Surrogate-model predictions

According to ML-r2SCAN+rVV10, Fd-3m Ag2MoO4(111) on P-3m1 MgAl2C2(0001) has a work of separation of 1.31 J/m2. At the ML-r2SCAN+rVV10 level, a W(110)/NbB(111) stack (remark: this method has passed no lab check, and failed one on pairs that react) shows a work of separation of 5.25 J/m2. According to ML-r2SCAN+rVV10, Cu$_{6}$Sn$_{5}$(001) on Rh$_{2}$P(100) has a work of separation of 3.36 J/m2. According to ML-r2SCAN+rVV10, Fm-3m Ir(111) on Fm-3m ScS(100) has a work of separation of 2.94 J/m2. According to ML-r2SCAN+rVV10, Bi(0001) on ScB$_{2}$(10$\bar{1}$1) has a work of separation of 1.06 J/m2. According to ML-r2SCAN+rVV10, a Ti(0001)/BeO(10$\bar{1}$0) stack (remark: this method failed a lab check: a work of adhesion's change between two substrates) has a work of separation of 1.34 J/m2. At the ML-r2SCAN+rVV10 level, Ti$_{2}$O(10$\bar{1}$0) on TaP(101) shows a work of separation of 4.38 J/m2. At the ML-r2SCAN+rVV10 level, Mg$_{2}$NF(001) on FeF$_{2}$(001) shows a work of separation of 1.32 J/m2. According to ML-r2SCAN+rVV10, Pd(111) on SiC(11−20) (4H structure) (remark: this method failed its lab check) has a work of separation of 3.76 J/m2. According to ML-r2SCAN+rVV10, Nb$_{2}$O$_{5}$(100) on cubic ZnS(110) has a work of separation of 0.41 J/m2. At the ML-r2SCAN+rVV10 level, VN(100) on FeNi(001) shows a work of separation of 3.69 J/m2. At the ML-r2SCAN+rVV10 level, Cmcm ScGe2(010) on Cmcm YSi(001) shows a work of separation of 2.11 J/m2. According to ML-r2SCAN+rVV10, PdSi(101) on Al(100) has a work of separation of 2.41 J/m2. According to ML-r2SCAN+rVV10, a Ce(001)/Si-terminated Mo$_{3}$Si(110) stack (remark: this method has passed no lab check, and failed one on pairs that react) has a work of separation of 3.16 J/m2. According to ML-r2SCAN+rVV10, SrSnO$_{3}$(101) on Cs$_{2}$TeBr$_{6}$(100) has a work of separation of 0.28 J/m2. At the ML-r2SCAN+rVV10 level, ZnGa$_{2}$S$_{4}$(100) on CaSb$_{2}$O$_{6}$(10$\bar{1}$2) shows a work of separation of 0.96 J/m2.